{"formula": "C14H28N2O8", "sg": "P-1", "xc": "ML-r²SCAN+rVV10", "average electron effective mass [mₑ]": 8}
{"formula": "KLi2BO3", "sg": "Pnma", "xc": "ML-r²SCAN+rVV10", "average electron effective mass [mₑ]": 0.6}